These calculated values have been blurred a little, so none is exact.

Based on approximate r2SCAN with HSE06 band edges, the electron injection barrier for LaB6/Ga2AsP(110) (remark: this method failed its lab check) is estimated at 0.96 eV.
Going by approximate HSE06 with spin–orbit coupling, the Φ_Bn shift for the Al_Ge substitutional defect with 1 Ti, 3 Ge and 1 Si nearest neighbors at site 4 in plane 2 of Si0.5Ge0.5/a-Ti0.33(Si,Ge)0.67 interface sample 4 should be 0.35 eV.
With exchange and correlation described by approximate dielectric-dependent hybrid with spin–orbit coupling, the band offset CBM(β-Al1.25Ga0.75O3) − CBM(β-Al0.25Ga1.75O3) for the β-Al0.25Ga1.75O3/β-Al1.25Ga0.75O3 interface on a (010) β-Al0.75In0.25GaO3 substrate is 1.27 eV.
When diffusion of interstitial Pt in rhombohedral lithium metatantalate (net charge 0) is treated with approximate r2SCAN, the ΔE_m ([2 1 1] direction) is about 0.28 eV.
For R-3m BaSiF6(11-20) on P63/mmc InSe(0001), approximate r2SCAN+rVV10 with HSE06 band edges gives the band offset VBM(BaSiF6) − VBM(InSe) as about -4.59 eV.
For diffusion of interstitial Mo in θ-aluminium oxide (doubly positive, unpaired electrons: 2), approximate r2SCAN gives the ΔE_m ([0 1 0] direction) as about 0.64 eV.
System: an O monovacancy neighboring a F substitutional on O in rock salt magnesia; functional: approximate r2SCAN; lowest energy found relative to the nearest-neighbour configuration for defects 4.21 Å apart in charge state +3: about -0.10 eV.
Next is H in an interstitial position neighboring a Ge substitutional on Ga in monoclinic gallia, where approximate r2SCAN puts the metastable (0/+) CTL above the VBM at about 1.5 eV.
With approximate r2SCAN (VASP, relaxed, spin orbit: False), the impurity segregation energy from the bulk for In for Si in plane 3 (site 1, with 4 Si as neighbours) at a contact of amorphous Pt0.50Si0.50 on Si, sample 3 is about -0.1 eV.
For the rigid work of separation of the Co3Mg–HfO2 interface (remark: a learned potential made the glass), approximate r2SCAN yields about 2.39 J/m2.
